Predictions of a model fitted to DFT for possibly hypothetical materials (not first-principles results):

FeSe2 (Pnnm), gold atom occupying a selenium lattice site
functional: ML-r²SCAN with HSE06 band edges
remark: further charges may be stable
(+/0) thermodynamic transition level above the valence band edge: 0.5 eV

C5H8N6O (P-1), neutral nitrogen vacancy, N-rich conditions
functional: ML-DFT-r2SCAN
formation energy E_f: 1.2 eV

Ta2WZr (P4/mmm), (101) slab
functional: ML-DFT-r2SCAN
E_surf: 2.5 J m-2

hexagonal cobalt(10-10)/tetragonal magnesium silicon arsenide (101)
functional: ML-r²SCAN+rVV10 with HSE06 band edges
remark: this method failed a lab check
barrier height Φ_Bn: 0.9 eV